* TlCd4Br7F4 [No. 4]: ML-r2SCAN+rVV10 effective mass of a hole (m*_h) 2.51 m0